| Compound | Symmetry | System | Method | Remark | Result |
|---|---|---|---|---|---|
| amorphous Ta16Hf10.1Zr4.6O69.3 | - | - | ML-r²SCAN | a learned potential made the glass | static dielectric constant 19.2 |
| SnNbSe2 | P6_3/mmc | - | ML-r²SCAN | - | bulk modulus 66 GPa |
| Mg5Zn5Ni3Pd5Rh2 | P2/m | - | ML-r²SCAN | - | formation energy -0.47 eV per atom |
| MgGaF5(100) | Pbcm | from the bulk band edges | ML-HSE06 | - | ionization potential 11.67 eV |
| InRuO4·H2O | C2/c | - | ML-r²SCAN+U and HSE06 | - | static dielectric constant 13.4 |
| C11H23Cl2NHf2Ti | P-1 | - | ML-r²SCAN+rVV10 | - | hole mass 12.3 m_e |
| amorphous SbSeS (atomic ratio Sb:Se:S = 13:50:37) | - | - | ML-r²SCAN with HSE06's shift | a learned potential made the glass; this method failed a lab check | estimated Tauc gap 1.51 eV |
| Ga4Hf2Si5 | Ibam | neutral missing gallium atom (v_Ga), in the gallium-rich limit | ML-r²SCAN | - | formation energy 0.43 eV |
| phosphorus (P) | R-3m | dilute Sc dopant | ML-r²SCAN+rVV10 | - | heat of solution from its element -1.56 eV |
| CaV4O9 | P4/n | - | ML-r²SCAN+U | - | mean electron effective mass 9.5 electron masses |
| GaIr2O6(310) | Pbcn | - | ML-r²SCAN | - | adsorption energy of OOH by r2SCAN 3.17 eV |
| Sb2TeO5(100) | P2_1/m | - | ML-r²SCAN+rVV10 | - | ionization potential 5.81 eV |
| bismuth niobate (BiNbO4) | Cmcm | - | ML-r²SCAN | - | hole mass 1.34 m_e |
| SrMg3Zn12S16(100) | I-43m | - | ML-r²SCAN | - | surface energy 0.71 J/m² |
| C26H26N2S4 | P1 | neutral N vacancy, N-rich | ML-r²SCAN | - | formation energy 1.76 eV |
| amorphous Al58Ni21B21 oxide | - | - | ML-r²SCAN+rVV10 | a learned potential made the glass | formation energy -2.81 eV/atom |